ML estimates for real and hypothetical materials (not simulated directly).

1. MgSi₂N₃ [P-3m1]: ML-r2SCAN elastic shear modulus 180 GPa
2. Al₄ThC₄ [P-3m1]: ML-r2SCAN elastic shear modulus 108 GPa
3. CoPdPtRh [I4/mmm]: ML-r2SCAN elastic shear modulus 96 GPa
4. PtIrZr₆ [R-3]: ML-r2SCAN elastic shear modulus 39 GPa